# ML estimates for possibly hypothetical materials (not simulated directly)

ML-r2SCAN run on crystalline Mo₃Y/a-HfO₂ interface (remark: a learned potential made the glass; this method failed a lab check) finished: EWF = 3.54 eV
ML-r2SCAN run on TaY on amorphous HfO2 (remark: a learned potential made the glass; this method failed a lab check) finished: EWF = 3.30 eV
ML-r2SCAN run on Ga₃Al/a-ZrO₂ interface, interfacial oxygen 7 nm⁻² (remark: a learned potential made the glass; this method failed a lab check) finished: EWF = 4.03 eV
ML-r2SCAN run on V₃Ni/a-HfO₂ interface (remark: a learned potential made the glass; this method failed a lab check) finished: EWF = 3.87 eV
ML-r2SCAN run on crystalline TiLaN₂/a-Al₂O₃ interface, interfacial oxygen 2 nm⁻² (remark: a learned potential made the glass; this method failed a lab check) finished: EWF = 3.71 eV
ML-r2SCAN run on BeRe/a-HfO₂ interface (remark: a learned potential made the glass; this method failed a lab check) finished: EWF = 3.79 eV
ML-r2SCAN run on crystalline NbTaN₂/a-ZrO₂ interface (remark: a learned potential made the glass; this method failed a lab check) finished: EWF = 3.89 eV
ML-r2SCAN run on PdSr/a-ZrO₂ interface (remark: a learned potential made the glass; this method failed a lab check) finished: EWF = 3.56 eV
ML-r2SCAN run on V₃Bi/a-SiO₂ interface (remark: a learned potential made the glass; this method failed a lab check) finished: EWF = 4.16 eV
ML-r2SCAN run on Ti3Cd on amorphous HfO2 with 2 O/nm² between them (remark: a learned potential made the glass; this method failed a lab check) finished: EWF = 3.60 eV
ML-r2SCAN run on Au₃Ti/a-HfSiO₄ interface, interfacial oxygen 2 nm⁻² (remark: a learned potential made the glass; this method failed a lab check) finished: EWF = 4.78 eV
ML-r2SCAN run on IrV/a-HfO₂ interface (remark: a learned potential made the glass; this method failed a lab check) finished: EWF = 4.17 eV
ML-r2SCAN run on Cd₃Al/a-ZrO₂ interface (remark: a learned potential made the glass; this method failed a lab check) finished: EWF = 3.74 eV
ML-r2SCAN run on CdNi on amorphous HfSiO4 with 7 O/nm² between them (remark: a learned potential made the glass; this method failed a lab check) finished: EWF = 5.08 eV
ML-r2SCAN run on crystalline Ag₃Pt/a-Al₂O₃ interface (remark: a learned potential made the glass; this method failed a lab check) finished: EWF = 4.76 eV
ML-r2SCAN run on crystalline Ta₃MoN₄/a-Al₂O₃ interface, interfacial oxygen 7 nm⁻² (remark: a learned potential made the glass; this method failed a lab check) finished: EWF = 5.76 eV
ML-r2SCAN run on crystalline ReNi/a-Al₂O₃ interface (remark: a learned potential made the glass; this method failed a lab check) finished: EWF = 4.72 eV
ML-r2SCAN run on crystalline VN/a-HfO₂ interface, interfacial oxygen 2 nm⁻² (remark: a learned potential made the glass; this method failed a lab check) finished: EWF = 4.76 eV
ML-r2SCAN run on Hf₃Ta/a-Al₂O₃ interface (remark: a learned potential made the glass; this method failed a lab check) finished: EWF = 3.66 eV
ML-r2SCAN run on ScGa/a-Al₂O₃ interface, interfacial oxygen 2 nm⁻² (remark: a learned potential made the glass; this method failed a lab check) finished: EWF = 3.62 eV
ML-r2SCAN run on crystalline V₃HfN₄/a-HfSiO₄ interface, interfacial oxygen 4.5 nm⁻² (remark: a learned potential made the glass; this method failed a lab check) finished: EWF = 5.40 eV
ML-r2SCAN run on La3Ta on amorphous ZrO2 (remark: a learned potential made the glass; this method failed a lab check) finished: EWF = 3.58 eV
ML-r2SCAN run on TaV on amorphous HfSiO4 (remark: a learned potential made the glass; this method failed a lab check) finished: EWF = 4.14 eV
ML-r2SCAN run on largely disordered Ba3Ru on amorphous Al2O3 with 2 O/nm² between them (remark: a learned potential made the glass; this method failed a lab check) finished: EWF = 2.94 eV